Machine-learning estimates, not calculations

| compound | method | remark | result |
|---|---|---|---|
| Sr (001)/HfN (001) (rock salt structure) interface | estimated r2SCAN+rVV10 | this method has passed no lab check, and failed one on pairs that react | ideal work of separation (W_sep) 1.05 J m⁻² |
| rhombohedral Pt3Te4 (0001)/rhombohedral Ga7Te10 (01-12) junction | estimated r2SCAN+rVV10 | this method failed a lab check: work of separation | separation work 0.39 J m⁻² |
| orthorhombic KO (110)/rock-salt KH (110) junction | estimated r2SCAN+rVV10 | - | separation work 0.43 J m⁻² |
| P42/mnm IrO2(100) on P4/mmm CuAu(101) | estimated r2SCAN+rVV10 | - | separation work 1.83 J m⁻² |
| orthorhombic V2B3 (111)/cubic NiAl (110) junction | estimated r2SCAN+rVV10 | - | separation work 3.15 J m⁻² |
| cubic ScAs (100)/rhombohedral As (0001) junction | estimated r2SCAN+rVV10 | - | separation work 0.53 J m⁻² |
| tetragonal FePt (001)/scheelite CaWO4 (001) junction | estimated r2SCAN+rVV10 | this method failed a lab check: work of separation | separation work 1.52 J m⁻² |
| Fm-3m NdTe(100) on Fm-3m TaC(100) | estimated r2SCAN+rVV10 | - | separation work 1.3 J m⁻² |
| monoclinic Ti8Se3 (001)/orthorhombic Ir3Si4 (100) junction | estimated r2SCAN+rVV10 | - | separation work 3.33 J m⁻² |
| trigonal Ta2C (0001)/cubic LiBr (100) junction | estimated r2SCAN+rVV10 | this method failed a lab check: work of separation | separation work 0.55 J m⁻² |
| tetragonal PdHg (110)/fluorite-type NiSi2 (111) junction | estimated r2SCAN+rVV10 | - | separation work 2.14 J m⁻² |
| orthorhombic Ag2BaSnS4 (010)/rhombohedral TlBiS2 (0001) junction | estimated r2SCAN+rVV10 | - | separation work 0.34 J m⁻² |